Estimates for ideal, clean interfaces

Calculations on P6$_3$mc GaN(0001)A covered by P$\bar{3}$m1 HfS$_2$(0001) with ML-estimated r2SCAN+rVV10 yield a work of separation (WoS) of 1.34 J m-2. With ML-estimated r2SCAN+rVV10, we obtain for Fm$\bar{3}$m PbS(110) covered by Pm$\bar{3}$m VTc(100) (remark: this method failed a lab check: work of separation) a work of separation (WoS) of 2.78 J m-2. With ML-estimated r2SCAN+rVV10, we obtain for Cmmm BiTi$_8$O$_7$(010) covered by P$\bar{6}$m2 WC(10$\bar{1}$0) a work of separation (WoS) of 2.82 J m-2. With ML-estimated r2SCAN+rVV10, we obtain for I-42d CdSiAs2(101) on Pm-3m BaSnO3(110) a work of separation (WoS) of 0.81 J m-2. With ML-estimated r2SCAN+rVV10, we obtain for Hf(0001) on YVO4(110) (zircon structure) (remark: this method failed a lab check: a work of adhesion's change between two substrates) an interfacial cleavage energy of 2.6 J m-2. With ML-estimated r2SCAN+rVV10, we obtain for Rh(111) on Ta2C(01−12) (anti-CdI2 structure) (remark: this method has passed no lab check, and failed one on pairs that react) an interfacial cleavage energy of 4.78 J m-2. Calculations on R$\bar{3}$m CdCN$_2$(01$\bar{1}$2) covered by I$\bar{4}$ ZnGa$_2$Se$_4$(100) with ML-estimated r2SCAN+rVV10 yield a work of separation (WoS) of 0.24 J m-2. With ML-estimated r2SCAN+rVV10, we obtain for Fm$\bar{3}$m Fe$_3$Si(111) covered by Pm$\bar{3}$m YbHg(111) a work of separation (WoS) of 2.28 J m-2. Calculations on P2$_1$/m NbSe$_3$(001) covered by Im$\bar{3}$m W(110) with ML-estimated r2SCAN+rVV10 yield a work of separation (WoS) of 2.61 J m-2. With ML-estimated r2SCAN+rVV10, we obtain for I4/mmm Bi$_2$O$_2$Se(101) covered by P$\bar{3}$m1 BaMg$_2$P$_2$(0001) a work of separation (WoS) of 1.09 J m-2. Calculations on I4/mcm Ta$_2$Ni(110) covered by Cmcm TiSi$_2$(010) with ML-estimated r2SCAN+rVV10 yield a work of separation (WoS) of 4.88 J m-2. Calculations on Im-3m Fe(110) on Pna21 BiInO3(100) with ML-estimated r2SCAN+rVV10 (remark: this method failed a lab check: work of separation) yield a work of separation (WoS) of 2.43 J m-2.